formula  space group  system  theory  remark  result
Cd2ZnSiSeS3  P-1  -  ML-r2SCAN  -  ε∞ (r2SCAN) 6.16
film of a-Ti0.6Hf0.4O2 on 4H-SiC  -  -  ML-r2SCAN with hybrid band edges  a learned potential made the glass; this method failed a lab check  conduction-band offset (insulator minus the semiconductor) -0.13 eV
NaI(100)/BaGeF6(11-20) stack  -  -  ML-r2SCAN+rVV10 with HSE06 band edges  -  valence-band offset (film minus the substrate) 4.62 eV
CuSmSi2As4  I-43m, cubic  -  ML-HSE06  4f levels left out  estimated E_gap 0.57 eV
LiAu3In  Cm, monoclinic  -  ML-r2SCAN  -  modulus of rigidity 21.8 GPa
film of a-Ti0.9Al0.1O1.95 on 1L-MoSe2  -  -  ML-r2SCAN with hybrid band edges  a learned potential made the glass; this method failed a lab check  conduction-band offset (insulator minus the semiconductor) 0.05 eV
KHCO2  Cmcm  Ga on C's site  ML-r2SCAN with HSE06 band edges  further charges may be stable  ε(0/-1) − Ev 3.15 eV
Rh(111)/LaPO4(001)  -  -  ML-r2SCAN+rVV10  this method failed a lab check  interface separation energy 0.95 J/m²